Task: estimate the ML-HSE06+SOC result for the Ga₀.₁₈₇₅Al₀.₈₁₂₅P/AlSb₀.₂₅P₀.₇₅ heterojunction (substrate: In₀.₃₁₂₅Al₀.₆₈₇₅P(110)) (remark: this method failed a lab check).
Answer: valence band discontinuity ΔEv (positive if higher in Al₀.₈₁₂₅Ga₀.₁₈₇₅P) -0.60 eV

Q: What does ML-r²SCAN give for crystalline Al₃Ta/a-Al₂O₃, interfacial oxygen 7 nm⁻² (remark: a learned potential made the glass)?
A: The work of separation with slabs frozen at the interface geometry is 2.01 J m⁻².

Q: What does ML-r²SCAN give for Fe₆₅Zr₁₇Mo₉Y₉ glass (remark: a learned potential made the glass; the modulus is about 15% above a fully relaxed glass's)?
A: The Young's modulus is 98 GPa.

Task: estimate the ML-r2SCAN with hybrid band edges result for a GaP channel with an a-Si₀.₆Ti₀.₄O₂ dielectric (remark: a learned potential made the glass; this method failed a lab check).
Answer: electron tunneling barrier 1.18 eV

Q: What does ML-r2SCAN+rVV10 give for rhombohedral Sb (0001) on an α-Pt₂Si (112) substrate (remark: this method failed a lab check)?
A: The W_sep is 1.31 J m⁻².

Task: estimate the ML-r²SCAN result for SrZnSe₂ (Pmn2₁, #31).
Answer: shear modulus μ 22.3 GPa

Q: What does ML-r²SCAN give for the CoRhP (110) surface (F-43m, #216)?
A: The workfunction is 4.74 eV.

Task: estimate the ML-r²SCAN result for Ca₃SiCu (P2₁/c, #14).
Answer: Drude plasma frequency 1.80 eV

Task: estimate the ML-r²SCAN result for Al4SnO8 (P-1).
Answer: total (electronic + ionic) dielectric constant 8.2

Q: What does ML-r²SCAN give for Si₅₇C₃₁O₁₂ glass (2.610 g/cc) (remark: a learned potential made the glass)?
A: The DC dielectric constant is 13.3.

Q: What does ML-r2SCAN+rVV10 give for the 1L-MoSSe (S side down)/Al (111) interface?
A: The unrelaxed interfacial cleavage energy is 0.47 J m⁻².

Task: estimate the ML-HSE06+SOC result for the GaN/Zn₀.₆₈₇₅Mg₀.₃₁₂₅O heterojunction (substrate: GaN(10−10)) (remark: this method failed a lab check).
Answer: conduction band discontinuity ΔEc (positive if higher in Mg₀.₃₁₂₅Zn₀.₆₈₇₅O) 0.03 eV